Every entry in this file is a machine-learned estimate of what the listed functional would return, not a calculated or measured result. Some random noise has been added.

With the surrogate DFT-r2SCAN functional, the film-substrate work of separation (including relaxation, with the impurity remaining on the surface where it is more stable) for a layer of Ag(111) on a substrate of rutile-type OsO2(101) with hydrogen impurities at 1.2e15 cm⁻² sandwiched between them (remark: not checked against measurements) works out to 0.3 J m-2.
For the Cu(111)-on-ilmenite-type ZnTiO3(0001) interface carrying manganese at 0.62 monolayer coverage (remark: not checked against measurements), the surrogate DFT-r2SCAN work of separation after relaxation is 1.96 J m-2.
The surrogate r2SCAN+rVV10 prediction for the relaxed separation work of the Cu3Au(111)/TiSi2(111) (C49 type) junction incorporating 10.2 atoms of hydrogen per square nanometre (remark: this method has passed no lab check, and failed one on pairs that react) is 1.6 J m-2.
In this work, the work of separation (relaxed separated slabs minus the joined interface, per unit area, with the impurity on its preferred side) for the RuAl(110)/Al2O3(100) (β-gallia type) boundary decorated with 4.1e14 atoms/cm² of boron (remark: this method failed a lab check: a work of adhesion's change between two substrates) at the surrogate r2SCAN+rVV10 level is 0.7 J m-2.
Going by surrogate r2SCAN+rVV10, the work of adhesion (energy per area to part the interface into relaxed surfaces, leaving the impurity where the energy is lower) for CoAl(110) deposited over sulfur at 0.46 monolayer coverage on Mo-terminated A15-type Mo3Si(001) (remark: this method has passed no lab check, and failed one on pairs that react) should be 2.0 J m-2.
If you need the relaxed interfacial work of separation for an interface holding oxygen at a coverage of 1.00 ML between Ti(0001) and rock salt-type ScN(001) (remark: not checked against measurements), surrogate DFT-r2SCAN gives 2.2 J m-2.
For the relaxed interfacial work of separation for the Ni(111)/TaN(001) (rock salt type) boundary decorated with an amount of nitrogen equivalent to 1/4 ML (remark: this method has passed no lab check, and failed one on pairs that react), the surrogate r2SCAN+rVV10 value is 3.3 J m-2.
When the Cu(111)/In2O3(0001) (corundum type) interface after the addition of silicon impurities at 1.0e15 cm⁻² (remark: this method failed a lab check: a work of adhesion's change between two substrates) is treated with surrogate r2SCAN+rVV10, the separation energy per unit area (after relaxation, impurity kept on the side that minimizes the energy) is 2.1 J m-2.
Within the surrogate DFT-r2SCAN approximation, the relaxed work of adhesion for a layer of Pb(001) on a substrate of C40-type TaSi2(11-21) with fluorine impurities at 6.1e14 cm⁻² sandwiched between them (remark: not checked against measurements) takes the value 0.5 J m-2.
The entry for Sn(100)/B-type pentoxide-type Nb2O5(111) with magnesium at 7.9 atoms per nm² between film and substrate (remark: this method failed a lab check: a work of adhesion's change between two substrates) records the surrogate r2SCAN+rVV10 work of separation as about 1.6 J m-2.
